ML-r2SCAN gives the a-SiO2/a-HfO2 heterostructure with a ternary oxide interlayer of 75 cation% Al and 25 cation% P (remark: a learned potential made the glass; this method failed a lab check; the HfO2 is largely crystalline) a threshold voltage shift of 0.055 V.
ML-r2SCAN predicts that amorphous SiO2/HfO2 with an oxide layer of 75% Ag and 25% Mo (remark: a learned potential made the glass; this method failed a lab check; the HfO2 is largely crystalline) has a threshold voltage shift of -0.859 V.